Calculated results with some random noise added

[approximate HSE06] zinc-blende GaAs (F-43m), complex of the H_i defect and one Zn atom in place of a host Ga atom at nearest-neighbour separation: pair binding energy for a Fermi level at mid-gap = 0.9 eV
[approximate HSE06] HfO2 (Pca21), lanthanum at a hafnium site next to a Ta_Hf substitution: defect-pair binding energy for La_Hf(-1) + Ta_Hf(+1) → La_Hf–Ta_Hf(0) = 0.38 eV
[approximate HSE06] HfZrO4 (Pc), Ga on Hf's site next to a vacancy of O, an ordered alloy: charge-neutral pair binding energy = 3.79 eV
[approximate HSE06] InGaZnO4 (P2/m), nearest-neighbor pair of gallium at a zinc site and gallium at a zinc site, an ordered alloy: pair binding energy for a Fermi level at the conduction band's bottom = 0 eV
[approximate HSE06] tetragonal SrTiO3, O vacancy beside a Fe_Ti substitution (remark: sensitive to the host's soft mode; the perfect host can distort, which the reference lacks): energy lowering upon pairing, Fe_Ti(+1) + v_O(+2) → Fe_Ti–v_O(+3) = -0.08 eV
[approximate HSE06] cubic diamond (C), substitutional oxygen on the carbon sublattice beside arsenic at a carbon site (remark: As_C–O_C(0) has rearranged away from the named sites): binding energy (Fermi level at mid-gap) = 2.18 eV
[approximate HSE06] baddeleyite (ZrO2), nearest-neighbor pair of Ta replacing a Zr atom and Hf at a Zr site: energy released by the reaction Hf_Zr(0) + Ta_Zr(0) → Hf_Zr–Ta_Zr(0) = -0.05 eV
[approximate HSE06] zinc-blende InP, complex of the H interstitial and the N-on-P substitution at nearest-neighbour separation: binding energy at E_F = the valence band's top = 1.44 eV
[approximate HSE06] wurtzite GaN, C_N-S_N pair: binding energy of the neutral pair = 3.14 eV
[approximate HSE06] hexagonal La2O3, F on O's site next to N on O's site: reaction energy gain for F_O(+1) + N_O(-1) → F_O–N_O(0) = 0.03 eV
[approximate HSE06] bixbyite In2O3, Hf on In's site next to N on O's site: energy lowering upon pairing, Hf_In(+1) + N_O(-1) → Hf_In–N_O(0) = -0.09 eV
[approximate HSE06] quartz-type GeO2, Hf on the Ge site next to P at a Ge site: fixed-charge binding energy (q = +1) = 0.1 eV
[approximate HSE06] beta-Ga2O3, Zn on Ga's site next to Zr on Ga's site: binding energy (Fermi level at mid-gap) = 0.62 eV
[approximate HSE06] wurtzite AlN, Hf_Al-S_N pair: reaction energy gain for Hf_Al(0) + S_N(+1) → Hf_Al–S_N(+1) = 0.41 eV
[approximate HSE06] diamond cubic Si (Fd-3m), vacancy of Si next to interstitial F: pair binding energy at total charge +1 = 2.26 eV
[approximate HSE06] α-quartz SiO2 (P3221), Al on Si's site next to a vacancy of O: binding energy of the pair in charge state -1 = -0.11 eV